Machine-learning estimates, not calculations

Q: What does ML-predicted r2SCAN+rVV10 give for a Pmmn Cu$_{3}$Al(001)/P6$_{3}$/m Nb$_{3}$S$_{4}$(11$\bar{2}$0) junction?
A: The ideal work of separation (W$_{sep}$) is 1.21 J/m^2.